Neural-network predictions for real and hypothetical materials (not simulated directly).

Calculations on Fm-3m Th(111) on Fm-3m PtIn2(111) with ML-r2SCAN+rVV10 (remark: this method failed a lab check) yield a work of separation W_sep of 2.29 J m-2.

Calculations on CuLi(01-18) (space group R-3m) with ML-r2SCAN yield a work function φ of 3.20 eV.

With ML-r2SCAN, we obtain for HfO8SnSr2Ti(1 3 -3) (space group P-1) (from the bulk band edges) an IP of 6.81 eV.

Calculations on a-SiC0.923 (density 2.803 g/cm³) with ML-r2SCAN+rVV10 (remark: a learned potential made the glass) yield a formation energy relative to the pure elements of 0.20 eV atom⁻¹.

With ML-r2SCAN with HSE06 band edges, we obtain for a gadolinium-on-zinc substitution in AsPSiZn (space group I212121) (remark: further charges may be stable; 4f levels left out) a (+1/0) CTL above the VBM of 1.70 eV.

Calculations on a sodium-on-strontium substitution in O3SeSr3V (space group P21/m) (in the growth limit that most favours this defect) with ML-r2SCAN with HSE06 band edges (remark: further charges may be stable) yield a defect formation enthalpy with the Fermi energy at midgap of -0.13 eV.

Calculations on a bilayer of PtS3 with ML-r2SCAN+rVV10 (remark: this method failed a lab check) yield an ideal work of separation of 0.327 J m-2.

With ML-r2SCAN, we obtain for Ti2Pd3/Si (110) a γ_int of 0.01 J m-2.

With ML-r2SCAN, we obtain for O6SbSmSr2 (space group P3c1) (calculated at 300 K) a κ_lat without phonon-isotope scattering of 2.38 W/(m·K).

Calculations on the Si0.875Ge0.125/Si0.90625Sn0.09375 heterojunction (substrate: Si(110)) with ML-HSE06+SOC (remark: this method failed a lab check) yield a hole barrier from Si0.875Ge0.125 into Si0.90625Sn0.09375 of -0.29 eV.

Calculations on a-Sn–Ga–Ta–Si–O (13.5 at.% Sn, 9.4 at.% Ga, 7.1 at.% Ta, 3.7 at.% Si and 66.3 at.% O) with ML-r2SCAN (remark: a learned potential made the glass) yield a static k value of 12.9.

With ML-r2SCAN+rVV10, we obtain for Br2S4Sr3 (space group C2/c) a mh* of 2.02 mₑ.

With an ML model of a learned potential, we obtain for amorphous Ta60Sb20Ti12Y8 oxide a mass density (ρ) of 5.78 g/cm^3.

With ML-HSE06, we obtain for ordered K0.25Rb0.25Li0.5ScS2 (space group Cmcm) an electronic contribution to the dielectric constant of 5.14.

Calculations on a-Al–La–O–N (32.6 at.% Al, 8.7 at.% La, 52.3 at.% O and 6.5 at.% N) with ML-r2SCAN+rVV10 (remark: a learned potential made the glass) yield a mass density (ρ) of 4.01 g/cm^3.

Calculations on Sc5Zr3 (space group P4/mmm) with ML-r2SCAN yield an estimated bandgap energy of 0.00 eV.

Calculations on O5Pt2 (space group C2/m) with ML-r2SCAN yield a modulus of elasticity in shear of 48.0 GPa.

With ML-HSE06, we obtain for a-La–Si–Ti–O–N (18.2 at.% La, 10.8 at.% Si, 9.7 at.% Ti, 47.2 at.% O and 14.1 at.% N) (remark: a learned potential made the glass) an estimated bandgap energy with band tails included of 3.75 eV.

Calculations on a dilute Ge impurity in fcc platinum with ML-r2SCAN yield a heat of solution ΔH_sol from the pure element of -0.72 eV.

Calculations on a neutral missing titanium atom in MoSn2Ti3 (space group Cmmm) (at the Ti-rich extreme) with ML-r2SCAN yield a formation energy of 1.29 eV.

Calculations on FeCo6Mn5 (space group Cmmm) with ML-r2SCAN yield a bare plasma frequency ωpl of 3.39 eV.

Calculations on Nd4O7Se3Si2 (space group I41/amd) with ML-r2SCAN yield a mh* of 1.45 mₑ.

With ML-r2SCAN, we obtain for Mg2Pd2In (space group P4/mbm) a K0 of 89 GPa.

Calculations on a film of Ni3Re on amorphous Al2O3 with ML-r2SCAN (remark: a learned potential made the glass; this method failed a lab check) yield an effective work function of 4.38 eV.

With ML-r2SCAN and r2SCAN+rVV10, we obtain for MgLaKSe2S (space group P212121) an electronic contribution to the dielectric constant of 4.77.

With ML-HSE06, we obtain for BaIr2 (space group P6/mmm) an estimated bandgap energy of 0.00 eV.

Calculations on Ba6K4PdPo2Te4 (space group P-3m1) with ML-r2SCAN+rVV10 yield an estimated bandgap energy of 1.31 eV.

Calculations on a-Te–Al–Ta–O (14.3 at.% Te, 11.9 at.% Al, 7.8 at.% Ta and 66 at.% O) with ML-r2SCAN (remark: a learned potential made the glass) yield an estimated bandgap energy with band tails included of 2.93 eV.

With ML-r2SCAN, we obtain for a film of MoTa on amorphous SiO2 (remark: a learned potential made the glass; this method failed a lab check) an effective work function of 4.01 eV.

With ML-r2SCAN+rVV10 on a learned potential's paths, we obtain for migration of the tin vacancy in MnSnTe2 (space group Pm) (ion charge: 2, path: the easiest) a diffusion energy barrier of 1.23 eV.

With ML-r2SCAN, we obtain for the (101) surface of TiOsAl6 (space group P4/mmm) a work function φ of 4.25 eV.

With ML-r2SCAN, we obtain for BeNa2O4Si (space group Pca21) a modulus of elasticity in shear of 57 GPa.